Neural-network predictions for real and hypothetical materials

1. NbSeF₃ (space group Cm, monoclinic): ML-r2SCAN+U+rVV10 and HSE06 normal-incidence reflectance below the band gap 0.107
2. VGa2As3S (space group P1): ML-r2SCAN+rVV10 and PBEsol+U normal-incidence reflectance below the band gap 0.351
3. Gd2Te3 (space group P-31c): ML-r2SCAN and r2SCAN+rVV10 normal-incidence reflectance below the band gap 0.252
4. BiCoCl₆ (bismuth cobalt chloride) (space group P1̄, triclinic): ML-r2SCAN+U and HSE06 normal-incidence reflectance below the band gap 0.120
5. NaLiTlBr₃ (sodium lithium thallium bromide) (space group P2₁/m, monoclinic): ML-HSE06 normal-incidence reflectance below the band gap 0.082
6. Cu₃AsO₄ (space group P2₁/m, monoclinic): ML-HSE06 normal-incidence reflectance below the band gap 0.130
7. Na6O(SO4)2 (space group Fm-3m): ML-r2SCAN and HSE06 normal-incidence reflectance below the band gap 0.0376
8. Ag₂CdSiSe₃S (space group Cm, monoclinic): ML-r2SCAN normal-incidence reflectance below the band gap 0.199
9. Ca₄In₂Te₅ (calcium indium telluride) (space group P3̄m1, trigonal): ML-r2SCAN and r2SCAN+rVV10 normal-incidence reflectance below the band gap 0.229
10. CoRh₂O₄ (cobalt rhodite) (space group P2₁, monoclinic): ML-HSE06 normal-incidence reflectance below the band gap 0.214
11. half-Heusler LiAlSi: ML-r2SCAN normal-incidence reflectance below the band gap 0.329
12. Ac6O7(MoO4)2 (space group Ccc2): ML-r2SCAN normal-incidence reflectance below the band gap 0.105